Predictions of a model fitted to DFT for possibly hypothetical materials

ML-r²SCAN+rVV10 predicts that CN$_3$SO$_2$F$_3$ in P2$_1$/c, No. 14 (for T = 300 K) has an isotope-pure lattice thermal conductivity (LTC) of 1.2 W/(m K).
ML-DFT (r2SCAN) predicts that LiYSc$_2$S$_4$ (lithium yttrium scandium sulfide) in P4/mmm, No. 123 has a K$_0$ of 88 GPa.
ML-DFT (r2SCAN) gives Zn$_4$GaAlAs$_2$O$_4$ in C222, No. 21 a K$_0$ of 106 GPa.
ML-DFT (r2SCAN) gives amorphous SiO$_2$/HfO$_2$ with a mixed-oxide dipole layer (75% Ge, 25% Ga) (remark: a learned potential made the glass; this method failed a lab check; the HfO2 is largely crystalline) a threshold voltage shift of -0.01 V.
ML-DFT (r2SCAN) gives PdZr$_2$F$_9$ (palladium zirconium fluoride) in F-43m, No. 216 a K$_0$ of 99 GPa.
ML-DFT (r2SCAN) gives Tl$_2$RbPaF$_8$ (thallium rubidium protactinium fluoride) in I-4m2, No. 119 an estimated bandgap energy of 3.4 eV.
ML-hybrid DFT (HSE06) predicts that Sr$_2$UGaFeCoO$_9$ in P2$_1$, No. 4 has an optical permittivity ε$_{opt}$ of 4.3.
ML-DFT (r2SCAN) predicts that Ca$_8$La$_{16}$CuAg$_7$ intermetallic in Imm2, No. 44 has an enthalpy of formation of -0.1 eV atom⁻¹.
ML-r²SCAN+rVV10 gives Pm-3m PdCu3(110) on P63/mmc MoS2(0001) (remark: this method failed a lab check) a work of separation of 1.3 J/m2.
ML-r²SCAN+rVV10 predicts that the Fe(110)–Li-terminated LiAlO$_2$(101) (γ-LiAlO2 structure) interface (remark: this method failed a lab check) has a work of separation of 1.0 J/m2.
ML-HSE06 with spin–orbit coupling predicts that Al0.0625Ga0.9375N/In0.0625Ga0.9375N on AlN(0001) (remark: this method failed a lab check) has a VBM of Al$_{0.0625}$Ga$_{0.9375}$N relative to In$_{0.0625}$Ga$_{0.9375}$N of -0.2 eV.
ML-r²SCAN+rVV10 gives amorphous Al67Si23Pd10 oxide (remark: a learned potential made the glass) a modulus of elasticity of 123 GPa.
ML-r²SCAN+rVV10 predicts that ZnAl$_2$O$_4$(110) deposited on NaCl(100), lattice match 2 (remark: this method failed a lab check) has a work of separation of 0.5 J/m2.
ML-DFT (r2SCAN) gives AlLaYHfO$_x$ glass (Al:La:Y:Hf = 63:22:10:5) (remark: a learned potential made the glass) an ε$_s$ of 14.
ML-hybrid DFT (HSE06) predicts that As on Ge's site in HfGe53 in F-43m (remark: further charges may be stable) has an E(+/0) - E$_{VBM}$ of 0.7 eV.
ML-DFT (r2SCAN) gives BaSO$_4$ in I4$_1$/amd, No. 141 an electron effective mass of 0.6 m_0.